Surrogate-model predictions

ML-predicted r2SCAN+rVV10 run on C2/m CuAl(001) on Fm-3m GeTe(110) (remark: this method failed a lab check: work of separation) finished: ideal work of separation (W_sep) = 1.4 J/m2
ML-predicted r2SCAN+rVV10 run on Ag2BaS2(10-11)/Ba2ZrO4(001) junction finished: ideal work of separation (W_sep) = 0.84 J/m2
ML-predicted r2SCAN+rVV10 run on PdGa(100)/AgSbF6(100) junction (remark: this method failed a lab check: work of separation) finished: ideal work of separation (W_sep) = 1.09 J/m2
ML-predicted r2SCAN+rVV10 run on Al(100)/LaRh2(111) junction finished: ideal work of separation (W_sep) = 2.88 J/m2
ML-predicted r2SCAN+rVV10 run on HfRu(110)/ZrGe(110) junction finished: ideal work of separation (W_sep) = 3.06 J/m2
ML-predicted r2SCAN+rVV10 run on P4/mmm FePt(100) on P213 RhSi(111) finished: ideal work of separation (W_sep) = 3.67 J/m2
ML-predicted r2SCAN+rVV10 run on Tl(0001) deposited on LaScO3(001) (remark: this method failed a lab check: a work of adhesion's change between two substrates) finished: separation work = 0.59 J/m2
ML-predicted r2SCAN+rVV10 run on P4/mmm MnPt(110) on P63/mmc Hf2S(10-10) finished: ideal work of separation (W_sep) = 2.57 J/m2
ML-predicted r2SCAN+rVV10 run on P-62m SrP(10-10) on F-43m TiCoSb(110) finished: ideal work of separation (W_sep) = 1.73 J/m2
ML-predicted r2SCAN+rVV10 run on Nb3Ge(111)/CoSi2(111) junction finished: ideal work of separation (W_sep) = 4.1 J/m2
ML-predicted r2SCAN+rVV10 run on Ca(110)/Y2Si2O7(110) junction (remark: this method failed a lab check: work of separation) finished: ideal work of separation (W_sep) = 0.99 J/m2
ML-predicted r2SCAN+rVV10 run on Ca(110)/rhombohedral MoS2(0001) junction (remark: this method failed a lab check: work of separation) finished: ideal work of separation (W_sep) = 1.22 J/m2
ML-predicted r2SCAN+rVV10 run on AgMg(110) deposited on TaN-ended Ta2N(11−21) (remark: this method has passed no lab check, and failed one on pairs that react) finished: separation work = 2.31 J/m2
ML-predicted r2SCAN+rVV10 run on Fm-3m YB12(110) on R3m GeTe(11-20) (remark: this method failed a lab check: work of separation) finished: ideal work of separation (W_sep) = 1.63 J/m2
ML-predicted r2SCAN+rVV10 run on V3B4(001)/KNdTe2(10-14) junction (remark: this method failed a lab check: work of separation) finished: ideal work of separation (W_sep) = 1.54 J/m2
ML-predicted r2SCAN+rVV10 run on Li2ZrF6(10-11)/Y2SiO5(20-1) junction finished: ideal work of separation (W_sep) = 1.28 J/m2